Output of a DFT surrogate for possibly hypothetical materials (not calculations):

Task: estimate the ML-DFT-r2SCAN result for hexagonal Zn4TeMo2SO14 [P-6m2, #187] (at 300 K).
Answer: phonon thermal conductivity of the isotopically pure crystal 1.58 W m-1 K-1

Task: estimate the ML-DFT-r2SCAN result for monoclinic YAg2BiS3 [C2, #5] (at 300 K).
Answer: phonon thermal conductivity of the isotopically pure crystal 0.68 W m-1 K-1

Task: estimate the ML-r2SCAN+rVV10 result for orthorhombic SrAgScTe3 [P2_12_12_1, #19] (at 300 K).
Answer: phonon thermal conductivity of the isotopically pure crystal 0.74 W m-1 K-1

Task: estimate the ML-r2SCAN+rVV10 result for monoclinic NaTaGe15S21 [P2_1/c, #14].
Answer: isotropic average of the lattice thermal conductivity tensor at 300 K without isotopic disorder (phonon Boltzmann equation, r2SCAN meta-GGA) 1.38 W m-1 K-1

Q: What does ML-DFT-r2SCAN give for triclinic Fe4Si3O12 [P-1, #2] (temperature: 300)?
A: The isotropic average of the lattice thermal conductivity tensor at 300 K without isotopic disorder (phonon Boltzmann equation, r2SCAN meta-GGA) is 4.9 W m-1 K-1.

Task: estimate the ML-DFT-r2SCAN result for Rb3KMo2O8 [P-3m1] (temperature: 300).
Answer: isotropic average of the lattice thermal conductivity tensor at 300 K without isotopic disorder (phonon Boltzmann equation, r2SCAN meta-GGA) 0.58 W m-1 K-1

Task: estimate the ML-DFT-r2SCAN result for rhombohedral ScMoN3 [R-3m, #166] (at 300 K).
Answer: phonon thermal conductivity of the isotopically pure crystal 11.9 W m-1 K-1

Task: estimate the ML-r2SCAN+rVV10 result for orthorhombic KPdPaS3 [Cmcm, #63] (at 300 K).
Answer: phonon thermal conductivity of the isotopically pure crystal 1.72 W m-1 K-1